Q: What does an ML model of a dielectric-dependent hybrid + spin-orbit coupling give for a PbSn₀.₇₅Zr₀.₂₅O₃/PbHf₀.₅Zr₀.₅O₃ heterostructure, strained to Sr₀.₅Ca₀.₅ZrO₃ (001) (remark: this method failed a lab check)?
A: The valence band offset ΔE_v (positive if lower in the second layer) is -0.22 eV.

Task: estimate the ML model of a dielectric-dependent hybrid + spin-orbit coupling result for a β-Ga₁.₂₅Al₀.₇₅O₃/β-Al₀.₂₅In₀.₅Ga₁.₂₅O₃ heterostructure, strained to β-Sc₂O₃ (−201) (remark: this method failed a lab check).
Answer: valence band offset ΔE_v (positive if lower in the second layer) -0.40 eV

Q: What does an ML model of a dielectric-dependent hybrid + spin-orbit coupling give for a KTaO₃/Ba₀.₅Pb₀.₅Hf₀.₂₅Sn₀.₇₅O₃ heterostructure, strained to NaTa₀.₅Sb₀.₅O₃ (001) (remark: this method failed a lab check)?
A: The valence band offset ΔE_v (positive if lower in the second layer) is -0.62 eV.

Q: What does an ML model of a dielectric-dependent hybrid + spin-orbit coupling give for β-Al0.75Ga1.25O3/β-Al0.25In0.25Ga1.5O3 on β-AlIn0.25Ga0.75O3(010) (remark: this method failed a lab check)?
A: The valence band offset ΔE_v (positive if lower in the second layer) is -0.01 eV.

Task: estimate the ML model of a dielectric-dependent hybrid + spin-orbit coupling result for LaAlO3/Ca0.5Pb0.5Sn0.5Ti0.5O3 on La0.5Bi0.5Al0.75Sc0.25O3(001) (remark: this method failed a lab check).
Answer: valence band offset ΔE_v (positive if lower in the second layer) -1.22 eV

Q: What does an ML model of a dielectric-dependent hybrid + spin-orbit coupling give for a β-Al₁.₂₅In₀.₂₅Ga₀.₅O₃/β-Ga₀.₇₅Al₁.₂₅O₃ heterostructure, strained to β-In₀.₂₅Ga₁.₇₅O₃ (−201) (remark: this method failed a lab check)?
A: The valence band offset ΔE_v (positive if lower in the second layer) is 0.11 eV.

Q: What does an ML model of a dielectric-dependent hybrid + spin-orbit coupling give for β-Al0.75Ga1.25O3/β-Al0.5In0.5GaO3 on β-AlGaO3(010) (remark: this method failed a lab check)?
A: The valence band offset ΔE_v (positive if lower in the second layer) is -0.28 eV.

Task: estimate the ML model of a dielectric-dependent hybrid + spin-orbit coupling result for a β-In₀.₂₅Al₀.₇₅GaO₃/β-Ga₁.₂₅Al₀.₇₅O₃ heterostructure, strained to β-Al₀.₇₅Ga₁.₂₅O₃ (001) (remark: this method failed a lab check).
Answer: valence band offset ΔE_v (positive if lower in the second layer) 0.07 eV

Task: estimate the ML model of a dielectric-dependent hybrid + spin-orbit coupling result for a KNb₀.₂₅Ta₀.₇₅O₃/Bi₀.₅La₀.₅ScO₃ heterostructure, strained to Ba₀.₅Sr₀.₅TiO₃ (001) (remark: this method failed a lab check).
Answer: valence band offset ΔE_v (positive if lower in the second layer) -1.02 eV

Q: What does an ML model of a dielectric-dependent hybrid + spin-orbit coupling give for a BaGe₀.₂₅Ti₀.₇₅O₃/SrTi₀.₇₅Hf₀.₂₅O₃ heterostructure, strained to SrTiO₃ (001) (remark: this method failed a lab check)?
A: The valence band offset ΔE_v (positive if lower in the second layer) is 0.25 eV.

Task: estimate the ML model of a dielectric-dependent hybrid + spin-orbit coupling result for a PbTi₀.₇₅Zr₀.₂₅O₃/LaScO₃ heterostructure, strained to NdGaO₃ (001) (remark: this method failed a lab check).
Answer: valence band offset ΔE_v (positive if lower in the second layer) 1.02 eV

Task: estimate the ML model of a dielectric-dependent hybrid + spin-orbit coupling result for Sr0.5Pb0.5Hf0.75Sn0.25O3/BaZrO3 on SrTiO3(001) (remark: this method failed a lab check).
Answer: valence band offset ΔE_v (positive if lower in the second layer) 1.15 eV